Values estimated by a neural network (not simulated directly)

Formula & Symmetry & System & Theory & Result \\
\hline
NaPO$_{3}$NH$_{3}$ & #173 & 300 K & ML-DFT-r2SCAN & isotopically pure lattice thermal conductivity 3.18 W/(m K) \\
BeGaInTe4 & I-4 & - & ML-DFT-r2SCAN & mean lattice thermal conductivity with one isotope of each element at 300 K by the Boltzmann equation in r2SCAN 5.3 W/(m K) \\
Ge$_{3}$N$_{4}$ & #227 & 300 K & ML-DFT-r2SCAN & isotopically pure lattice thermal conductivity 56 W/(m K) \\
BaSrHf2F12 & Pbca & at 300 K & ML-DFT-r2SCAN & isotopically pure lattice thermal conductivity 1.00 W/(m K) \\
KSc$_{4}$S$_{9}$Cl & #6 & temperature: 300 & ML-r2SCAN+rVV10 & mean lattice thermal conductivity with one isotope of each element at 300 K by the Boltzmann equation in r2SCAN 2.07 W/(m K) \\
LaF$_{3}$ & #176 & 300 K & ML-DFT-r2SCAN & isotopically pure lattice thermal conductivity 4.6 W/(m K) \\
Mn$_{6}$Al$_{2}$PbWO$_{16}$ & #2 & 300 K & ML-DFT-r2SCAN & isotopically pure lattice thermal conductivity 2.29 W/(m K) \\
NaSr4Ru3O12 & P21 & - & ML-DFT-r2SCAN & mean lattice thermal conductivity with one isotope of each element at 300 K by the Boltzmann equation in r2SCAN 1.69 W/(m K) \\
CaCdS$_{2}$ & #62 & 300 K & ML-r2SCAN+rVV10 & isotopically pure lattice thermal conductivity 1.50 W/(m K) \\
SrCoO$_{2}$ & #31 & - & ML-DFT-r2SCAN & mean lattice thermal conductivity with one isotope of each element at 300 K by the Boltzmann equation in r2SCAN 5.0 W/(m K) \\
Nd3ScO4Cl4 & Pmm2 & - & ML-DFT-r2SCAN & mean lattice thermal conductivity with one isotope of each element at 300 K by the Boltzmann equation in r2SCAN 3.8 W/(m K) \\
TlScS$_{2}$ & #166 & temperature: 300 & ML-DFT-r2SCAN & mean lattice thermal conductivity with one isotope of each element at 300 K by the Boltzmann equation in r2SCAN 2.06 W/(m K) \\
Bi4Zr3O12 & P-1 & at 300 K & ML-DFT-r2SCAN & isotopically pure lattice thermal conductivity 1.62 W/(m K) \\
Ba2LaUO6 & Pmmn & at 300 K & ML-DFT-r2SCAN & isotopically pure lattice thermal conductivity 1.70 W/(m K) \\
Y$_{2}$MoO$_{6}$ & #13 & 300 K & ML-DFT-r2SCAN & isotopically pure lattice thermal conductivity 4.1 W/(m K) \\
Lu2MgHfTe6 & P-31m & - & ML-r2SCAN+rVV10 & mean lattice thermal conductivity with one isotope of each element at 300 K by the Boltzmann equation in r2SCAN 2.13 W/(m K) \\
Y$_{2}$ZrS$_{5}$ & #62 & - & ML-DFT-r2SCAN & mean lattice thermal conductivity with one isotope of each element at 300 K by the Boltzmann equation in r2SCAN 3.5 W/(m K) \\
Sr$_{3}$BiV$_{3}$O$_{12}$ & #12 & 300 K & ML-DFT-r2SCAN & isotopically pure lattice thermal conductivity 1.31 W/(m K) \\
ordered NiHf$_{0.5}$Zr$_{0.5}$S$_{3}$ & #149 & - & ML-DFT-r2SCAN & mean lattice thermal conductivity with one isotope of each element at 300 K by the Boltzmann equation in r2SCAN 3.7 W/(m K) \\
CsGaTeSe & #15 & - & ML-r2SCAN+rVV10 & mean lattice thermal conductivity with one isotope of each element at 300 K by the Boltzmann equation in r2SCAN 0.65 W/(m K) \\
Ca3Al2Hf2SiO12 & I41/acd & - & ML-DFT-r2SCAN & mean lattice thermal conductivity with one isotope of each element at 300 K by the Boltzmann equation in r2SCAN 3.9 W/(m K) \\
RbZr$_{2}$(AsO$_{4}$)$_{3}$ & #166 & 300 K & ML-DFT-r2SCAN & isotopically pure lattice thermal conductivity 1.41 W/(m K) \\
C$_{3}$H$_{5}$N$_{9}$ & #216 & 300 K & ML-r2SCAN+rVV10 & isotopically pure lattice thermal conductivity 2.56 W/(m K) \\
BiScY2Te6 & R3 & temperature: 300 & ML-r2SCAN+rVV10 & mean lattice thermal conductivity with one isotope of each element at 300 K by the Boltzmann equation in r2SCAN 1.67 W/(m K) \\